Na10Zr3Nb2Sn3Se18 (space group C2)
functional: ML-r2SCAN+rVV10
bulk modulus: 41.1 GPa

melt-quenched amorphous Si42Se58
functional: an ML model of a learned potential
specific mass: 3.08 g cm⁻³

KInCuSi3 (space group Fmmm)
functional: ML-r2SCAN
room-temperature resistivity: 43.4 μΩ·cm

Zr5Si3–β-Ga2O3(-201) interface
functional: ML-r2SCAN with HSE06 band edges
remark: this method failed a lab check
electron barrier height: -0.22 eV